# Output of a DFT surrogate for real and hypothetical materials (not simulated directly)

Calculations on rhodium at the cadmium position in CdTe2 (Pnnm, No. 58) with ML-DFT-HSE06 (remark: further charges may be stable) yield a trap level Et − Ev (0/−) of 0.46 eV.

Calculations on magnesium at the gallium position in Sc3GaO6 (R-3, No. 148) with ML-DFT-HSE06 (remark: further charges may be stable) yield a trap level Et − Ev (0/−) of 0.52 eV.

With ML-DFT-HSE06, we obtain for carbon at the nitrogen position in ZnSnN2 (I-42d, No. 122) (remark: further charges may be stable) a trap level Et − Ev (0/−) of 0.92 eV.

With ML-DD-RSH-CAM, we obtain for a vacant tantalum site in Li8TaNb7S24 (R3, No. 146) (remark: further charges may be stable) a trap level Et − Ev (0/−) of 1.49 eV.

Calculations on Al on Sn's site in SnSi (F-43m) with ML-r2SCAN with HSE06 band edges (remark: further charges may be stable) yield a trap level Et − Ev (0/−) of 0.02 eV.

With ML-r2SCAN with HSE06 band edges, we obtain for interstitial O in SrAg2O2 (I41/amd) (remark: further charges may be stable) a trap level Et − Ev (0/−) of 1.56 eV.

With ML-DFT-HSE06, we obtain for aluminum at the silicon position in CaGeSiO5 (C2/c, No. 15) (remark: further charges may be stable) a trap level Et − Ev (0/−) of 0.93 eV.

Calculations on nitrogen at the tin position in CdSnF6 (R-3, No. 148) with ML-DFT-HSE06 (remark: further charges may be stable) yield a trap level Et − Ev (0/−) of 4.17 eV.

Calculations on copper at the magnesium position in CaMg(CO3)2 (R-3, No. 148) with ML-DD-RSH-CAM (remark: further charges may be stable) yield a trap level Et − Ev (0/−) of 5.79 eV.

Calculations on neodymium at the zinc position in Zn3GaAlSe6 (R3, No. 146) with ML-DFT-HSE06 (remark: further charges may be stable; 4f levels left out) yield a trap level Et − Ev (0/−) of 2.53 eV.

Calculations on tin at the bismuth position in BiB3O6 (P21/c, No. 14) with ML-r2SCAN with HSE06 band edges (remark: further charges may be stable) yield a trap level Et − Ev (0/−) of 2.18 eV.

Calculations on Mo on Zn's site in Zn3WN4 (Pmn21) with ML-r2SCAN with HSE06 band edges (remark: further charges may be stable) yield a trap level Et − Ev (0/−) of 3.20 eV.

Calculations on Cl on O's site in Pr5Si2O8(TeO3)3F (P-1) with ML-r2SCAN with HSE06 band edges (remark: further charges may be stable; 4f levels left out) yield a trap level Et − Ev (0/−) of 3.09 eV.

Calculations on N on O's site in Bi25GaO39 (P1) with ML-r2SCAN with HSE06 band edges (remark: further charges may be stable) yield a trap level Et − Ev (0/−) of 0.96 eV.

Calculations on tin at the lithium position in Li6Mg3Hf2Zr4N12 (C2/m, No. 12) with ML-DD-RSH-CAM (remark: further charges may be stable) yield a trap level Et − Ev (0/−) of 2.67 eV.

Calculations on niobium at the tin position in ZnSnSb2 (I-42d, No. 122) with ML-DFT-HSE06 (remark: further charges may be stable) yield a trap level Et − Ev (0/−) of 0.31 eV.

Calculations on a vacant lutetium site in LuSbO4 (P2/c, No. 13) with ML-DFT-HSE06 (remark: further charges may be stable) yield a trap level Et − Ev (0/−) of 1.64 eV.

Calculations on interstitial Ta in NaLa2TaO6 (P21/c) with ML-r2SCAN with HSE06 band edges (remark: further charges may be stable) yield a trap level Et − Ev (0/−) of 4.91 eV.

Calculations on germanium at the arsenic position in Cs10Te6As5 (I41/a, No. 88) with ML-r2SCAN+rVV10 with HSE06 band edges (remark: further charges may be stable) yield a trap level Et − Ev (0/−) of 0.82 eV.

With ML-DFT-HSE06, we obtain for aluminum at the silicon position in BaSi7N10 (Pc, No. 7) (remark: further charges may be stable) a trap level Et − Ev (0/−) of 0.88 eV.

Calculations on a vacant oxygen site in La3Sc7Sn3O21 (Ia-3, No. 206) with ML-r2SCAN with HSE06 band edges (remark: further charges may be stable) yield a trap level Et − Ev (0/−) of 4.63 eV.

With ML-DD-RSH-CAM, we obtain for a vacant hydrogen site in Li5Nb2S4H9 (Immm, No. 71) (remark: further charges may be stable) a trap level Et − Ev (0/−) of 1.88 eV.

With ML-r2SCAN+rVV10 with HSE06 band edges, we obtain for cobalt at the magnesium position in BaMg5Bi4 (P-3m1, No. 164) (remark: further charges may be stable) a trap level Et − Ev (0/−) of 0.32 eV.

Calculations on Fe on Al's site in Sc2AlN3 (P63/mmc) with ML-r2SCAN with HSE06 band edges (remark: further charges may be stable) yield a trap level Et − Ev (0/−) of 1.64 eV.

With ML-r2SCAN+rVV10 with HSE06 band edges, we obtain for lithium at the magnesium position in α-Mg3Sb2 (remark: further charges may be stable) a trap level Et − Ev (0/−) of 0.00 eV.

Calculations on Cr on Ga's site in GaSbS3 (Pnma) with ML-DFT-HSE06 (remark: further charges may be stable) yield a trap level Et − Ev (0/−) of 1.64 eV.

With ML-DFT-HSE06, we obtain for Mg on In's site in NaCd2InS4 (I-42m) (remark: further charges may be stable) a trap level Et − Ev (0/−) of 0.42 eV.

Calculations on holmium at the aluminum position in AlGa2As3 (Cc, No. 9) with ML-DD-RSH-CAM (remark: further charges may be stable; 4f levels left out) yield a trap level Et − Ev (0/−) of 2.08 eV.

With ML-r2SCAN with HSE06 band edges, we obtain for Li vacancy in Li5InTe3 (Pnma) (remark: further charges may be stable) a trap level Et − Ev (0/−) of 0.23 eV.

Calculations on antisite silicon on the sulfur sublattice in SiS2 (P21/c, No. 14) with ML-DD-RSH-CAM (remark: further charges may be stable) yield a trap level Et − Ev (0/−) of 3.35 eV.

Calculations on N on O's site in BaBiSbO6 (P-31c) with ML-r2SCAN with HSE06 band edges (remark: further charges may be stable) yield a trap level Et − Ev (0/−) of 2.41 eV.

With ML-r2SCAN with HSE06 band edges, we obtain for Al on Ge's site in Ge(SeO3)2 (Pa-3) (remark: further charges may be stable) a trap level Et − Ev (0/−) of 1.25 eV.